Formula  Space group  Case  Method  Remark  Result
Sr2In3Ag2F15  #102  (100) surface plane, from the bulk band edges  ML-HSE  -  ionization energy 7.6 eV
amorphous Mo54In38Sr8 oxide  -  -  ML-r²SCAN  a learned potential made the glass  total dielectric constant (electronic + ionic) 14
NaSnCl3  #161  -  ML-r²SCAN  -  electronic contribution to the dielectric constant 3.3
VAu2/AlAs(110) interface  -  -  ML-r²SCAN  -  interfacial energy γ 0.8 J m-2
BaSrHfS4  #11  missing S atom  ML-r2SCAN+rVV10 with HSE06 band edges  further charges may be stable  charge-state transition level (+/0) referenced to the VBM 2.5 eV
melt-quenched amorphous SiMgOxNy (Si:Mg = 95:5, O:N = 36:64)  -  -  ML-r²SCAN  a learned potential made the glass  total dielectric constant (electronic + ionic) 7.3
La2InBi4  P-4m2  -  ML-r2SCAN+rVV10  -  plasma frequency ωp 4.1 eV
interface between Mg3Pt and a-HfO2  -  -  ML-r²SCAN  a learned potential made the glass; this method failed a lab check  effective work function (EWF) 3.3 eV
Co2Rh3  #166  -  ML-r²SCAN  -  bulk modulus K 239 GPa
melt-quenched amorphous AlSiOxNy (Al:Si = 52:48, O:N = 50:50)  -  -  ML-r2SCAN+rVV10  a learned potential made the glass  formation energy per atom (E_form) -2.1 eV atom⁻¹
Al3YN4  #8  missing N atom  ML-r2SCAN with HSE06 band edges  further charges may be stable  charge-state transition level (+/0) referenced to the VBM 2.9 eV
Pd3Ge  #221  -  ML-r²SCAN  -  predicted VBM–CBM gap 0.0 eV
Ba2Mg3F10  #12  H in an interstitial position, under the most favorable growth conditions for the defect  ML-r2SCAN with HSE06 band edges  further charges may be stable  formation energy (EF = Eg/2) 1.3 eV
La6CoPd2  #189  -  ML-r²SCAN  -  predicted VBM–CBM gap 0.0 eV
Sr3Ga3SbSi2O14  #150  substitutional Ge impurity at the Sb site, under the most favorable growth conditions for the defect  ML-r2SCAN with HSE06 band edges  further charges may be stable  formation energy (EF = Eg/2) 0.4 eV
ScMo(BO3)2  #148  (10-10) surface plane, from the bulk band edges  ML-HSE  -  ionization energy 7.0 eV
Fm-3m Al(100) on Pa-3 RuS2(100)  -  -  ML-r2SCAN+rVV10 with HSE06 band edges  this method failed a lab check  electron barrier height 0.1 eV
Sc2RuPtGa4  #38  (113) surface plane  ML-r²SCAN  -  E_surf 1.5 J m-2
melt-quenched amorphous Mg0.36Al0.34Ta0.3O1.62  -  -  an ML model of a learned potential  -  volumetric mass density 5.0 g/cc
film of body-centered tetragonal In(001) on perovskite LaRhO3(100)  -  -  ML-r2SCAN+rVV10 with HSE06 band edges  this method failed a lab check  electron barrier height 0.8 eV
interface of GaAs1−xPx (x = 0.4375) with Ge on a (001) Si0.75Ge0.25 substrate  -  -  ML-HSE06 + spin-orbit coupling  this method failed a lab check  VBO (GaAs0.5625P0.4375 − Ge) -0.8 eV
TlVO3  #62  (100) surface plane  ML-r2SCAN+U  -  E_surf 0.2 J m-2
Si3Ge with an a-Hf0.6Zn0.4O0.97N0.42 overlayer  -  -  ML-r2SCAN with hybrid band edges  a learned potential made the glass; this method failed a lab check  CBO (Hf0.6Zn0.4O0.97N0.42 relative to Si3Ge) 1.0 eV
Sn2MgGeTe  P-6m2  -  ML-r2SCAN+rVV10  -  E_f -0.2 eV atom⁻¹